# Learned estimates of DFT results for possibly hypothetical materials (not first-principles results)

amorphous Zn52Mg23Sc15Ag10 oxide by ML-r²SCAN with HSE06's shift (remark: a learned potential made the glass; this method failed a lab check) -> refractive index at 633 nm 2.017